amorphous Al86Y8Zr6 oxide by ML-r²SCAN (remark: a learned potential made the glass) → εs 10.1
cubic radium(110)/tetragonal Ba4As2O(110) stack by ML-r2SCAN+rVV10 with HSE06 band edges (remark: this method failed a lab check) → n-type Schottky barrier height -0.08 eV
amorphous Nb0.7Y0.3O2.2 by ML-r2SCAN+rVV10 (remark: a learned potential made the glass) → density (d) 4.79 g/cm3
tetragonal ZrPd9Te2 (#123) by ML-r²SCAN → predicted band-gap energy 0.00 eV
trigonal SrSn2Sb2As4 (#164) by ML-GGA-PBEsol → predicted band-gap energy 0.00 eV
β-Al1.5In0.25Ga0.25O3/β-Al0.25In0.25Ga1.5O3 heterojunction, pseudomorphic on β-Al0.5Ga1.5O3(001) by an ML model of a dielectric-dependent hybrid + SOC (remark: this method failed a lab check) → valence-band edge of β-Al1.5In0.25Ga0.25O3 above that of β-Al0.25In0.25Ga1.5O3 -0.31 eV
Sr4CuGa3 (Pmm2) by ML-r²SCAN → modulus of rigidity 15.3 GPa
tetragonal Bi2OS2 (#129), N_O defect by ML-DD-RSH-CAM (remark: further charges may be stable) → (0/+) CTL above the VBM 0.06 eV
tetragonal Nb5Te4(110)/orthorhombic calcium stannate (100) by ML-r2SCAN+rVV10 (remark: this method failed a lab check) → work of separation 1.03 J/m²
crystalline Rh3Ru/amorphous zirconia, with 7 interfacial O atoms per nm² by ML-r²SCAN (remark: a learned potential made the glass) → unrelaxed W_sep 1.65 J/m²
strontium stannate/KTa0.75Sb0.25O3 heterojunction, pseudomorphic on SrTiO3(001) by an ML model of a dielectric-dependent hybrid + SOC (remark: this method failed a lab check) → conduction-band edge of KTa0.75Sb0.25O3 above that of SrSnO3 -0.28 eV
monoclinic ordered In1.5Al0.5Se2S (#12) by ML-r2SCAN+rVV10 → incompressibility 38.7 GPa
NbPt2 on Ga2AsP(001) by ML-r²SCAN → interfacial energy 1.01 J/m²
tetragonal TaNi2Zn (#123), (112)-oriented surface by ML-RPBE → Ead of H using RPBE -0.66 eV
Ga3La/amorphous hafnium silicate by ML-r²SCAN (remark: a learned potential made the glass) → unrelaxed W_sep 1.47 J/m²
Hf (P63/mmc), dilute Co solute by ML-r²SCAN → ΔH_sol (elemental solute reference) 1.07 eV
monoclinic BaGaAs (#8), (11-2)-oriented surface by ML-r²SCAN → ionisation energy 3.23 eV
iridium(001) on a wurtzite-structured gallium nitride (10−10) substrate by ML-r2SCAN+rVV10 with HSE06 band edges → n-type Schottky barrier height 1.65 eV
Bi2Mo3O12 (Pbcn) by ML-r²SCAN → static dielectric constant 17.1
Co2Zn3Si (Fd-3m) by ML-r²SCAN → plasma frequency ωp 2.62 eV
monoclinic MnTa7Se15Br (#8) by ML-HSE06 → predicted band-gap energy 0.00 eV
amorphous Al0.5Hf0.5O1.07N0.46/4H-SiC insulator-semiconductor interface by ML-r2SCAN with hybrid band edges (remark: a learned potential made the glass; this method failed a lab check) → conduction-band edge of Al0.5Hf0.5O1.07N0.46 above that of 4H-SiC 0.49 eV
tetragonal Ra2ZnO2F2 (#139) by ML-r²SCAN → modulus of rigidity 33.3 GPa
monoclinic Rb3Mg2SbO6 (#12), (100)-oriented surface by ML-r²SCAN → ionisation energy 2.48 eV
orthorhombic Ca2ZnAl2 (#71), (010)-oriented surface by ML-r²SCAN → γ_surf 0.92 J/m²
Hf5In3 (P63/mcm), (11-20) surface by ML-r²SCAN → γ_surf 1.68 J/m²
tetragonal BaTiPd2 (#123) by ML-r²SCAN → modulus of rigidity 24.5 GPa
C2/m Ni3Sn4(100) on F-43m BeS(100) by ML-r2SCAN+rVV10 (remark: this method failed a lab check) → work of separation 1.58 J/m²
trigonal Li2CaMg(AsO4)2 (#147) by ML-HSE06 → predicted band-gap energy 5.91 eV
AgMg2InS4 (Pmn21), (110) surface by ML-r2SCAN+rVV10 → ionisation energy 6.23 eV
W3Pt on amorphous ZrO2 with 2 O/nm² between them by ML-r²SCAN (remark: a learned potential made the glass; this method failed a lab check) → effective metal work function 4.25 eV
PdCu3 on F-terminated diamond(110) by ML-r2SCAN with HSE06 band edges (remark: this method failed a lab check) → n-type Schottky barrier height 0.94 eV